Estimated by a model fitted to DFT

Calculations on YPt3(100) [Pm-3m] on TiO2(100) [P42/mnm] with surrogate r²SCAN+rVV10 (remark: this method failed a lab check: work of separation) yield a separation work of 1.36 J/m2.